{"formula": "CuGa2O3(OH)", "sg": "P21/c", "case": "(100) surface", "xc": "ML-r2SCAN", "average surface stress (fxx + fyy)/2 (positive in tension) [N/m]": 1.5}
{"formula": "Sc6Pt5Ag", "sg": "Immm", "xc": "ML-r2SCAN", "mean sound velocity vm [km/s]": 2.2}
{"formula": "CaH2", "sg": "Pnma", "case": "at 300 K", "xc": "ML-r2SCAN", "phonon thermal conductivity [W/mK]": 14}
{"formula": "YScCuAgSn3", "sg": "P-6, no. 174", "xc": "ML-r2SCAN", "unscreened Drude plasma frequency ħω_p [eV]": 3.4}
{"formula": "Sr2AlAu", "sg": "R-3m, no. 166", "xc": "ML-r2SCAN", "imaginary part of the dielectric constant due to interband transitions at 1 eV": 26}
{"formula": "ZrTa", "sg": "Imma, no. 74", "xc": "ML-r2SCAN", "best-axis ρλ [×10⁻¹⁶ Ω m²]": 7}
{"formula": "Se7Ca4N2O2", "sg": "P212121", "xc": "ML-r²SCAN+rVV10", "valence-band density-of-states effective mass [m0]": 2.8}
{"formula": "Fr2PtH6", "sg": "Fm-3m", "xc": "ML-r2SCAN", "conduction-band density-of-states effective mass [m0]": 1.7}